Properties predicted by machine learning for known or invented materials

ML-r²SCAN with HSE06 band edges predicts that BAs(110) covered by VRh (remark: this method failed a lab check) has a Schottky barrier Φn of 1.44 eV.
ML-r²SCAN with HSE06 band edges gives YCu2 on β-Ga2O3(100) (remark: this method failed a lab check) a Schottky barrier Φn of 0.08 eV.
ML-r²SCAN with HSE06 band edges gives β-Ga2O3(100) covered by Mg2Er (remark: this method failed a lab check; 4f levels left out) a Schottky barrier Φn of 0.00 eV.
ML-r²SCAN with HSE06 band edges gives Ge(100) covered by YB2 (remark: this method failed a lab check) a Schottky barrier Φn of 0.39 eV.